| Crystal | Symmetry | System | Theory | Remark | Result |
|---|---|---|---|---|---|
| HgAsP | Pna21 | (100) surface | ML-r2SCAN | - | surface energy σ 0.27 J/m² |
| NiH2F6 | C2/c | - | ML-r2SCAN | - | mh* 10.0 m_0 |
| non-crystalline Ge–Sb–Te–Se (14 at.% Ge, 33 at.% Sb, 6 at.% Te and 47 at.% Se) | - | - | ML-r2SCAN+rVV10 | a learned potential made the glass | ΔEf -0.12 eV/atom |
| VPd₂–diamond(001) interface | - | - | ML-r2SCAN | - | specific interfacial energy 3.89 J/m² |
| amorphous Al38Ta30Si19Ni13 oxide | - | - | ML-r2SCAN+rVV10 | a learned potential made the glass | ΔEf -2.96 eV/atom |
| CuAu(101) on ZnF2(100) (rutile structure) | - | - | ML-r2SCAN+rVV10 with HSE06 band edges | - | n-type Schottky barrier height 1.44 eV |
| rhombohedral CaV(CO₃)₂ | R3̄ | evaluated at temperature T = 300 K | ML-r2SCAN+U | - | κ_lat without phonon-isotope scattering 7.7 W/m·K |
| Li2Sn(SH)6 | R-3 | - | ML-r2SCAN+rVV10 | - | shear modulus μ 10.9 GPa |
| Na2Nb2TiSiO6(CO3)2 | P-1 | - | ML-r2SCAN+U | - | effective mass of electrons 3.7 m_0 |
| monoclinic Mg₂SnSiN₄ | Pc | germanium dopant on a tin site | an ML model of the study of a defect (r2SCAN+rVV10, against HSE06's band edges, with one trapped carrier's self-interaction removed) | further charges may be stable | E_f(defect) at EF = (EV + EC)/2 for the most favorable chemical potentials 0.06 eV |
| hexagonal aluminium | P6₃/mmc | dilute Cr solute | ML-r2SCAN | - | solution energy relative to the elemental solute -0.23 eV |
| hexagonal intermetallic Sr₃Y₂In₃Pt₆ | P6̄2m | - | ML-r2SCAN | - | shear modulus μ 28.8 GPa |
| SnO monolayer on a HfTe₂ electrode | - | - | ML-r2SCAN+rVV10 with HSE06 band edges | this method failed a lab check | n-type Schottky barrier height 2.63 eV |
| monoclinic protactinium uranium oxide PaUO₅(110) slab | C2/c | - | ML-r2SCAN | - | ionization potential 4.91 eV |
| P4/mmm MnAl(101) on Immm LiC(101) | - | - | ML-r2SCAN+rVV10 | this method failed a lab check | interface separation energy 0.90 J/m² |
| VO(AsO4) | P-6m2 | at 300 K | ML-r2SCAN | - | κ_lat without phonon-isotope scattering 5.5 W/m·K |
| β-Al1.5In0.5O3/β-In0.5Ga1.5O3 on β-Al0.25Ga1.75O3(001) | - | - | an ML model of a dielectric-dependent hybrid + spin-orbit coupling | this method failed a lab check | valence band offset of the first layer with respect to the second layer -0.40 eV |
| TiSi on diamond(111) | - | - | ML-r2SCAN | - | specific interfacial energy 2.93 J/m² |
| trigonal intermetallic InSnIr₄Pd₄ | P3̄1m | - | ML-HSE06 | - | estimated bandgap 0.00 eV |
| P4/mmm NbRu(101) on R3̄m GeSb₂Te₄(0001), lattice match 2 | - | - | ML-r2SCAN+rVV10 | this method failed a lab check | interface separation energy 1.83 J/m² |
| a-SiO₂/a-HfO₂ (oxide layer: 75% P + 25% Sn) | - | - | ML-r2SCAN | a learned potential made the glass; this method failed a lab check; the HfO2 is largely crystalline | threshold voltage shift ΔVth -0.425 V |
| orthorhombic intermetallic MnFeSc₃ | Cmcm | - | ML-r2SCAN | without LO-TO splitting | ω_max(Γ) 258 cm⁻¹ |
| non-crystalline Hf-Si-O-N (cation ratio Hf:Si = 71:29, N/(N+O) = 0.15) | - | - | ML-r2SCAN | a learned potential made the glass | εs 15.0 |
| non-crystalline Ge–Sb–Te (12 at.% Ge, 45 at.% Sb and 43 at.% Te) | - | - | ML-r2SCAN+rVV10 | a learned potential made the glass | Young's modulus 24.7 GPa |